# Output of a DFT surrogate

[ML-r2SCAN meta-GGA] amorphous Nb0.78La0.12B0.1O0.38N1.27 (remark: a learned potential made the glass): εs = 30